Estimates, from a fitted model

For each compound: ML-estimated atomic volume [Å³/atom]; ML-estimated thermal conductivity [W/(cm K)]; ML-estimated Young's modulus E [gigapascals]; ML-estimated highest phonon frequency [cm⁻¹]
Ni4Ta2O9 10.5 0.049 218 809
Cu2Br2O 20 0.019 31.4 657
Ba2Mn3V4H2O16 12.9 0.019 83 1387
Nd2FeTe2Mo2O14 14.2 0.014 79 906
Fe4SiNiB2 9.7 0.13 254 611
Sr4Ba3B3Cl5O9 18.4 0.018 63 1328
Na9Mg3P8O28F (P-1) 12.0 0.017 82 1206
RbHoS2O8 14.2 0.020 57 1234
CsMn2Au3 23 0.11 50 185
Na2NiH6Pt2 10.2 0.22 61 1756
La0.8Nd0.2BrO 21 0.020 82 478
Ba2PH 30 0.016 44.3 668
Ca2ZnWO6 11.7 0.024 168 833
Pb3BCs3O3F3 24 0.0066 27.9 989
CrH9C6SN5O5 11.4 0.022 21.3 3128
Ba2CCl2O3 20 0.017 42.8 1638
AgAs6S4BrO21 15.1 0.018 38.5 1120
Ca2MgAs2(H2O5)2 10.4 0.023 109 2086
hexagonal GdSi2Ru3 (P6/mmm) 15.7 0.14 229 403
AgTe2O2F10 14.7 0.015 25.0 835
triclinic Mo2PdH8O12 (P-1) 10.7 0.020 40.5 2616
ZnSb2S4 24 0.012 36.3 357
Cs4MgAl3F15 16.1 0.014 54 667
SmH2ClO5 (Pbca) 11.9 0.014 49.0 2486
Cs3Y4SeF13 18.8 0.013 65 525
Zr7P4 18.5 0.062 191 371
Eu2AsP4HO15 12.3 0.037 93 1449
AgP3H2O9 12.3 0.015 37.9 2268
CaGdO3 14.4 0.037 138 596
LiH3C3P3ClO3 14.2 0.021 20.9 2816
Ag24BrC10N2NaO5 16.4 0.0074 44.1 1251
triclinic Ti2P4C2BrO17 (P1) 14.3 0.026 64 1686